Surrogate-model predictions

| Compound | System | Functional | Binding energy when E_F lies at the host's own trapped hole's level [eV] |
|---|---|---|---|
| monoclinic HfO2 | Mo on Hf's site next to Sn on Hf's site | surrogate HSE06 | 0.09 |